compound & space group & functional & R(450 nm) [%] \\
\hline
Ag1 Ir4 Zn5 & C2/m, monoclinic & ML-r²SCAN & 53 \\
Mo2 Na1 O5 & P-1, triclinic & ML-r²SCAN & 11 \\
La1 Ni1 Zr1 & P21/m, monoclinic & ML-r²SCAN & 53 \\
Cu1 Ga4 Pd3 Sr2 & P-4m2, tetragonal & ML-r²SCAN & 62 \\
Sc2SeGe2 & P4/mbm & ML-r²SCAN & 46 \\
Y3Nb7Zn7Pd2 & C2/c & ML-r²SCAN & 55 \\
Zr4In8CoCuNi8 & P-3m1 & ML-r²SCAN & 48 \\
Ga1 Mg2 Mn2 O2 Si1 & Imm2, orthorhombic & ML-r²SCAN & 44 \\
Co2 Sn2 Th1 & I4/mmm, tetragonal & ML-r²SCAN & 44 \\
Mg1 N2 Zn2 & I4/mmm, tetragonal & ML-r²SCAN & 24 \\
Au2 Ca2 Co1 La12 & P4/mmm, tetragonal & ML-r²SCAN & 60 \\
Ga1 P2 Sc6 Se3 & Pm, monoclinic & ML-r²SCAN & 33 \\
As1 Au3 Ho2 Zn4 & P-4m2, tetragonal & ML-r²SCAN & 52 \\
Pd2PtB & Pmmn & ML-r²SCAN & 52 \\
Ag12 Al1 In1 Sn12 Zr12 & P1, triclinic & ML-r²SCAN & 49 \\
Al1 Ga6 Ta1 & P4/mmm, tetragonal & ML-r²SCAN & 68 \\
Au4 Mo3 & I4/mmm, tetragonal & ML-r²SCAN & 60 \\
Ba3Rh8Al & P-62m & ML-r²SCAN & 54 \\
La5 Zn6 & C2/m, monoclinic & ML-r²SCAN+rVV10 & 62 \\
Ba3 Bi1 Sn8 & P3m1, trigonal & ML-r²SCAN & 64 \\
Sc6SnTe3S2 & C2/m & ML-r²SCAN & 33 \\
Sb4 Sc5 Se1 & I4/mmm, tetragonal & ML-r²SCAN+rVV10 & 42 \\
SmAuSb2 & P4/nmm & ML-r²SCAN+rVV10 & 56 \\
Cd1 Li2 Zn1 & Pm-3m, cubic & ML-r²SCAN & 63 \\